Task: estimate the ML-r2SCAN+rVV10 result for orthorhombic SrRbI₂Cl [Cmcm].
Answer: electron effective mass m* 0.55 mₑ

Q: What does ML-r²SCAN give for cubic AlAuZr [F-43m]?
A: The electron effective mass m* is 0.46 mₑ.

Task: estimate the ML-r²SCAN result for tetragonal Li₂TeSnF₈ [I-4].
Answer: electron effective mass m* 2.52 mₑ

Task: estimate the ML-r2SCAN+U result for ScZnFeNi2Rh2O9 [I-4].
Answer: electron effective mass m* 8.8 mₑ

Task: estimate the ML-r²SCAN result for orthorhombic Na₂SiAs₂ [Ibam].
Answer: electron effective mass m* 0.66 mₑ

Q: What does ML-r²SCAN give for cubic Na₆O₅PBr [F-43m]?
A: The electron effective mass m* is 0.45 mₑ.

Task: estimate the ML-HSE06 with spin-orbit coupling where it matters, over all directions result for orthorhombic calcium gallate (CaGa₂O₄) [Pnma].
Answer: electron effective mass m* 0.33 mₑ

Q: What does ML-r2SCAN+rVV10 give for Ag3Ga2P3 [Cmc21]?
A: The electron effective mass m* is 0.134 mₑ.

Q: What does ML-r²SCAN give for Li3TaO4 [Pmn21]?
A: The electron effective mass m* is 0.77 mₑ.

Q: What does ML-r²SCAN give for NdMoReO8 [P21/c]?
A: The electron effective mass m* is 4.0 mₑ.

Q: What does ML-r2SCAN+rVV10 give for C9H10Cl2N2 [P-1]?
A: The electron effective mass m* is 5.3 mₑ.

Task: estimate the ML-r²SCAN result for rhombohedral Rb₂HfO₆H₆ [R-3].
Answer: electron effective mass m* 0.47 mₑ